## Tl2MoO6 (P2/c)
ML-r2SCAN meta-GGA results
high-frequency dielectric constant ε∞ (r2SCAN): 6.8

## MnNi2Pt9 (P4/mmm)
ML-r2SCAN meta-GGA results
predicted electronic band gap: 0.0 eV

## BaBS3 (P1)
ML-HSE06 hybrid DFT results
optical permittivity ε_opt: 4.2

## SnGeS2 (R3m, no. 160), germanium-site antimony, in the growth regime where the defect forms most readily
ML-r2SCAN+rVV10 with HSE06 band edges results
remark: further charges may be stable
formation energy for EF in the middle of the band gap: 0.6 eV

## GaMoS2 (C2/m, no. 12)
ML-r2SCAN meta-GGA results
predicted electronic band gap: 0.0 eV

## amorphous Sr18Sn55Te27
ML-r2SCAN meta-GGA results
remark: a learned potential made the glass
low-frequency dielectric constant: 28

## a-Fe0.64B0.24P0.12
ML-r2SCAN meta-GGA results
remark: a learned potential made the glass
ΔEf: -0.1 eV per atom

## LaSi10 (P63/mmc)
ML-r2SCAN, quasi-harmonic to first order results
αV/3 at room temperature (r2SCAN): 9 ppm/°C